Estimates for ideal, clean interfaces

We ran estimated r2SCAN+rVV10 on Pt$_{3}$Sn(111)/Nb-terminated NbB$_{2}$(0001) (remark: this method has passed no lab check, and failed one on pairs that react) and found that its work of separation is 4.9 J/m².
When Fm-3m RbF(100) on Fd-3m MgAl2O4(100) is calculated with estimated r2SCAN+rVV10, the work of separation is 1.3 J/m².
When hexagonal SrPd$_{5}$(0001)/cubic BeS(110) is calculated with estimated r2SCAN+rVV10 (remark: this method failed a lab check: work of separation), the work of separation is 1.4 J/m².
We ran estimated r2SCAN+rVV10 on cubic Fe(100)/hexagonal Sr(0001) and found that its work of separation is 1.6 J/m².
When I41md NbP(001) on Fm-3m Pd(100) is calculated with estimated r2SCAN+rVV10, the work of separation is 4.8 J/m².
When rhombohedral PdCoO$_{2}$(01$\bar{1}$2)/fcc Cu(111) is calculated with estimated r2SCAN+rVV10, the work of separation is 2.2 J/m².
When hexagonal Sr(10$\bar{1}$0)/cubic V$_{3}$Sn(100) is calculated with estimated r2SCAN+rVV10, the work of separation is 1.8 J/m².
When hexagonal MoS$_{2}$(0001)/rhombohedral ZnGeO$_{3}$(0001) is calculated with estimated r2SCAN+rVV10, the work of separation is 0.5 J/m².
When R-3m RbSmS2(10-14) on P63/mmc BN(0001) is calculated with estimated r2SCAN+rVV10, the work of separation is 0.3 J/m².
We ran estimated r2SCAN+rVV10 on Pm-3m Cu3Au(110) on Pm-3m LaAlO3(110) (remark: this method failed a lab check: work of separation) and found that its work of separation is 1.5 J/m².
When ferroelectric orthorhombic HfO$_{2}$(100)/cubic Ca$_{3}$SnO(110) is calculated with estimated r2SCAN+rVV10, the work of separation is 1 J/m².
We ran estimated r2SCAN+rVV10 on P42/n Zr3Si(100) on I4/mmm BaO2(001) (remark: this method failed a lab check: work of separation) and found that its work of separation is 6.8 J/m².